Approximate values: calculated results with some random noise added.

In the case of Te_Ge or Te_Si at the Si0.5Ge0.5/Si(110) interface (at a coverage of 0.6 × 10¹⁴ atoms cm⁻²) (remark: the alloy is an ordered stand-in), the segregation energy (from the interior of Si) from approximate DFT-r2SCAN is -0.10 eV.
The approximate DFT-HSE06 result for the transition level above valence band (+2/0) of Al on Sc's site next to N on O's site in cubic Sc2O3 (Ia-3) is about 2.21 eV.
Approximate DFT-HSE06 predicts the binding energy (positive if they attract) (between neutral defects) for B on C's site next to Be on Si's site in 4H-SiC (P63mc) (remark: B_C–Be_Si can rearrange into a lower defect) to be 1.24 eV.
Result for the GaSb0.5As0.5/AlSb0.5As0.5 heterojunction, (001) orientation, at the in-plane lattice constant of InP, approximate HSE06+SOC level, electron barrier from the first layer into the second: 0.2 eV.
Applied to Sn_Ge or Sn_Si at the Si0.5Ge0.5/Si(111) interface (at a coverage of 1.95 × 10¹⁴ atoms cm⁻²) (remark: the alloy is an ordered stand-in), approximate DFT-r2SCAN gives the partition energy (inside Si0.5Ge0.5 less inside Si) as about -0.09 eV.
Approximate DFT-r2SCAN migration barrier (in all three dimensions) for magnesium interstitial migration in rhombohedral lanthanum aluminate (q = +2) (remark: 2 of the search's elastic bands or relaxations gave no result, which could hide a lower path): about 0.76 eV.
